The ML-estimated formation enthalpy of K3YbF6 is -3.6 eV/atom.

The ML-estimated formation enthalpy of SeS2 is -0.05 eV/atom.